Estimated by a model fitted to DFT

Q: What does ML-HSE06 hybrid DFT give for migration of the Te_{O}–V_{O} pair in bixbyite diindium trioxide (space group Ia-3) (q=+2)?
A: The migration barrier is 2.64 eV.

Task: estimate the ML-predicted HSE06 hybrid DFT result for Mn_{i}–Zr_{C} in carbon (C) (space group Fd-3m) (remark: shallow levels aren't counted).
Answer: transition level above valence band (+1/0) 3.82 eV

Task: estimate the surrogate HSE06 hybrid DFT result for Ga_{i}–Te_{N} in wurtzite gallium mononitride.
Answer: binding energy (positive if they attract) (between neutral defects) 0.09 eV

Q: What does surrogate HSE06 hybrid DFT give for Li_{La}–Ga_{O} in rhombohedral lanthanum aluminium oxide?
A: The binding energy (positive if they attract) (Ga_O(+3) + Li_La(-2) → Ga_O–Li_La(+1)) is 2.76 eV.

Q: What does ML-estimated HSE06 hybrid DFT give for F_{i}–Sc_{Ge} in α-quartz germanium(IV) oxide?
A: The binding energy (positive if they attract) (Sc_Ge(-1) + F_i(0) → Sc_Ge–F_i(-1)) is 0.91 eV.

Q: What does estimated HSE06 hybrid DFT give for vanadium in an interstitial position next to Mg incorporated on the Si sublattice in alpha-quartz silicon(IV) oxide?
A: The binding energy (positive if they attract) (between neutral defects) is 7.41 eV.

Q: What does ML-estimated HSE06 hybrid DFT give for Ti_{Mg}–Hf_{Mg} in rock salt magnesium monoxide (remark: shallow levels aren't counted)?
A: The transition level above valence band (0/-1) is 6.5 eV.

Task: estimate the estimated HSE06 hybrid DFT result for Mn_{i}–Mg_{Al} in wurtzite aluminium nitride (remark: shallow levels aren't counted).
Answer: transition level above valence band (0/-1) 3.89 eV

Task: estimate the estimated HSE06 hybrid DFT result for H_{i}–C_{i} in corundum (aluminum(III) oxide).
Answer: binding energy (positive if they attract) (C_i(+2) + H_i(+1) → C_i–H_i(+3)) -0.18 eV

Q: What does ML-estimated HSE06 hybrid DFT give for Lu_{Ga}–B_{Ga} in zinc blende gallium monoarsenide?
A: The binding energy (positive if they attract) (between neutral defects) is 0.15 eV.

Q: What does ML-predicted r2SCAN meta-GGA give for migration of the Ni_{Si}–V_{Si} pair in 4H-carborundum (space group P63mc) (q=-2)?
A: The migration barrier is 3.4 eV.

Task: estimate the ML-estimated HSE06 hybrid DFT result for migration of the Be_{Zn}–V_{Zn} pair in zinc blende ZnTe (space group F-43m) (q=-2).
Answer: migration barrier 1.48 eV

Q: What does surrogate HSE06 hybrid DFT give for Mn_{i}–Ta_{Ga} in indium gallium zinc oxide (InGaZnO4) (space group P2/m) (long-range-ordered alloy)?
A: The binding energy (positive if they attract) (Ta_Ga(+2) + Mn_i(+1) → Ta_Ga–Mn_i(+3)) is -0.53 eV.

Task: estimate the ML-estimated HSE06 hybrid DFT result for Ca on Be's site next to Cd on Be's site in wurtzite BeO (space group P63mc) (remark: shallow levels aren't counted).
Answer: transition level below conduction band (+1/0) 8.11 eV

Task: estimate the ML-predicted r2SCAN meta-GGA result for Ti migration by the interstitial mechanism in InGaAs2 (space group P-4m2) (ordered zinc-blende, charge +1).
Answer: migration barrier 0.96 eV

Q: What does ML-predicted HSE06 hybrid DFT give for Ca on B's site next to interstitial Cr in BN (space group F-43m)?
A: The binding energy (positive if they attract) (Ca_B(-1) + Cr_i(+1) → Ca_B–Cr_i(0)) is 1.57 eV.